Provenance: each value below was estimated by a machine-learned model emulating the named method, and none was calculated or measured. Some random noise has been added.

At the estimated r2SCAN level, the relaxed work of separation (impurity left on the energetically preferred surface) for Au(001) on MgGa2O4(001) (spinel structure) with 7.2e14 atoms/cm² of Cl trapped beneath the film (remark: not checked against measurements) is about 0.0 J/m2.
Density functional theory with estimated r2SCAN puts the work of separation after relaxation for the NiAl(110)/molybdenum disilicide-type MoSi2(001) interface after the addition of 1.5e15 atoms/cm² of Si (remark: not checked against measurements) at 1.7 J/m2.
The entry for the Sn(100)/NbO(110) (niobium monoxide structure) interface with 1.4e15 H atoms per square centimetre (remark: this method has passed no lab check, and failed one on pairs that react) records the estimated r2SCAN+rVV10 relaxed work of separation as 0.81 J/m².
The estimated r2SCAN+rVV10 data give the relaxed separation work for Ir(111) in contact with fluorite-type SrF2(110) across an interface containing 8.5 Mn atoms per square nanometre (remark: this method failed a lab check: a work of adhesion's change between two substrates) as 1.3 J/m².
Estimated r2SCAN+rVV10 predicts the relaxed work of separation (cost per unit area of detaching the film, with the impurity on the more favourable face) for a film of Cr(110) on VC(110) (rock salt structure) with N at an areal density of 9.6 nm^-2 at the interface (remark: this method has passed no lab check, and failed one on pairs that react) to be about 2.95 J/m2.
The estimated r2SCAN+rVV10 number for the relaxed work of separation (cost per unit area of detaching the film, with the impurity on the more favourable face) of Zn(0001)/scheelite-type SrMoO4(001) with 3.4 atoms of C per square nanometre between film and substrate (remark: this method failed a lab check: a work of adhesion's change between two substrates) is 0.4 J/m2.
[estimated r2SCAN+rVV10] The relaxed work of separation for the interface between Ag(111) and rock salt-type ZrN(001) containing S at an areal density of 12.4 nm^-2 (remark: this method has passed no lab check, and failed one on pairs that react) is 0.84 J/m².
Within the estimated r2SCAN approximation, the relaxed interfacial work of separation for Ag(111) on HfO2(111) (baddeleyite structure) with an amount of F equivalent to 0.57 ML trapped beneath the film (remark: not checked against measurements) takes the value about 1.5 J/m².
According to estimated r2SCAN+rVV10, the work of separation (relaxed, with the impurity staying on whichever surface gives the lower energy) for the Au(001)/IrO2(110) (rutile structure) interface after the addition of 1.3e15 atoms/cm² of S (remark: this method has passed no lab check, and failed one on pairs that react) equals about 0.9 J/m2.
The value we adopt for the estimated r2SCAN+rVV10 film-substrate work of separation (including relaxation, with the impurity remaining on the surface where it is more stable) of the Ga(010)-on-ZrO2(110) (polar orthorhombic hafnia structure) interface carrying B at a dose of 1.3e15 cm^-2 (remark: this method failed a lab check: a work of adhesion's change between two substrates) is 1.4 J/m2.
Turning to the Au(001)/rhenium diboride-type ReB2(10-10) junction incorporating Cl at 4.6 atoms per nm² (remark: this method has passed no lab check, and failed one on pairs that react), the estimated r2SCAN+rVV10 separation energy per unit area (after relaxation, impurity kept on the side that minimizes the energy) amounts to 1.1 J/m2.
As for a film of CoAl(110) on Hf-ended aluminium diboride-type HfB2(0001) with H at a coverage of 1/4 ML at the interface (remark: not checked against measurements), the relaxed separation work with estimated r2SCAN comes out at about 3.38 J/m².
The entry for the Cu(111)/Ga2O3(010) (β-gallia structure) junction incorporating 6.5 atoms/nm² of Ti (remark: this method failed a lab check: a work of adhesion's change between two substrates) records the estimated r2SCAN+rVV10 interfacial work of separation (both surfaces relaxed, impurity retained by the one that binds it more strongly) as 2.63 J/m².
At the estimated r2SCAN level, the relaxed work of separation (cost per unit area of detaching the film, with the impurity on the more favourable face) for Pt(001) bonded to Pd-ended PdCoO2(0001) (delafossite structure) with 1.1e15 atoms/cm² of B in between (remark: not checked against measurements) is 4.07 J/m².
The estimated r2SCAN value of the interfacial work of separation for an overlayer of In(101) on baddeleyite-type ZrO2(001) with 3.7 atoms/nm² of O at the buried interface (remark: not checked against measurements) is about 1.1 J/m².
